Estimates, from a fitted model

For each compound: ML-estimated formation energy [eV/atom]; ML-estimated atomic volume [Å³ per atom]; ML-estimated highest phonon frequency [cm⁻¹]; ML-estimated point of fusion [kelvin]
BaH₂S₂ -1.14, 21.5, 2696, 820
PrMn3 -0.08, 18.26, 254, 1300
Mg₄.₈₅Zn₀.₁₅As₃ (magnesium zinc arsenide) -0.74, 22.6, 325, 1600
Rh5Al -0.31, 13.78, 293, 1900
TmSbO₄ -2.72, 12.36, 781, 2000
Gd2MnO3 [Immm] -3.15, 13.92, 499, 2300
GdMgAgF₆ (gadolinium magnesium silver fluoride) -3.42, 13.37, 526, 1100
Tm₅Ni₁₅B₄ (thulium nickel boride) [#194] -0.54, 12.43, 551, 1600
Ta₂As (tantalum arsenide) -0.46, 16.88, 270, 2300
intermetallic Ti₃V -0.01, 16.57, 276, 1600
Os₂N (osmium nitride) [#194] 0.21, 11.52, 504, 2200
intermetallic Sr₀.₅Mn₀.₅ 0.07, 31.8, 200, 1100
HoYbO₃ (holmium ytterbium oxide) -3.86, 13.52, 624, 2600
intermetallic Hf₂Bi₃ -0.39, 26.6, 157, 1400
Na₃Sc₄Cl₁₅ (sodium scandium chloride) -2.31, 26.0, 341, 800
Sc2Ni17Si9 -0.61, 11.98, 431, 1600
barium nitride (Ba₃N₂) -0.67, 27.6, 439, 1200
Zr₀.₈Tm₀.₂O₁.₈₉₃ (zirconium thulium oxide) [#225] -3.82, 12.07, 807, 2500
PdB₂ (palladium boride) -0.13, 9.31, 810, 1600
Y₁₃Si₄ (yttrium silicide) -0.54, 27.6, 242, 1800
V₂.₈₄Bi₀.₀₃₉₂In₀.₀₀₀₈O₄ (vanadium bismuth indium oxide) -2.52, 10.04, 660, 2100
Ga2Co -0.26, 14.31, 286, 1100
SrRbPO4 -3.01, 14.86, 1069, 1600
Na3HoTe3 -1.27, 31.2, 180, 1200